Estimated by a model fitted to DFT

| crystal | symmetry | system | method | remark | result |
|---|---|---|---|---|---|
| zircon, ZrSiO4 | - | +3 state of Cl on the O site paired with a O vacancy | ML-predicted r2SCAN | - | migration barrier 2.72 eV |
| zinc-blende SiC | - | Cl_C substitutional defect as a nearest neighbour of O on the Si sublattice | ML-estimated HSE06 | shallow levels aren't counted | (+1/0) level measured from the valence band maximum 2.22 eV |
| wurtzite GaN | - | C_N-F_i complex | surrogate HSE06 | - | defect-pair binding energy for C_N(0) + F_i(-1) → C_N–F_i(-1) 0.63 eV |
| BeO | P63mc | As migration by the interstitial mechanism, wurtzite, charge +5 | ML-HSE06 | - | migration enthalpy 3.47 eV |
| bulk 2H-WSe2 | - | Mg on W's site next to P on Se's site | surrogate HSE06 | - | binding energy with the Fermi level at the conduction band's bottom -1.24 eV |
| cuprite Cu2O | - | B_Cu substitution next to a molybdenum atom occupying a copper site | surrogate HSE06 | - | binding energy for E_F pinned at the conduction band's bottom 0.2 eV |
| wurtzite AlN | P63mc | S on N's site next to Sn on Al's site | ML-HSE06 | - | neutral binding energy 2.07 eV |
| rutile SnO2 | - | interstitial Sn atom and the Fe_Sn substitutional defect on neighbouring sites | ML-estimated HSE06 | shallow levels aren't counted | +4/+2 level relative to the VBM 1.98 eV |
| monoclinic ZrO2 | P21/c | chlorine substituting for oxygen beside a carbon atom occupying a zirconium site | ML-estimated HSE06 | - | binding energy (positive if they attract) (C_Zr(-4) + Cl_O(0) → C_Zr–Cl_O(-4)) 2.6 eV |
| ceria (CeO2) | Fm-3m | complex of Ga substituting for Ce and substitutional Sc on the Ce sublattice | ML-predicted HSE06 | - | binding energy of the neutral pair 0.92 eV |
| SiGe, ordered as zinc blende (the real alloy is random) | - | one Li atom in an interstitial position and the Zn_Si substitutional defect on neighbouring sites | surrogate HSE06 | - | pair binding energy for a Fermi level at mid-gap 0.89 eV |
| monoclinic HfO2 | - | O_Hf-Mn_i complex | surrogate HSE06 | shallow levels aren't counted | +1/0 ionization level above the VBM 2.79 eV |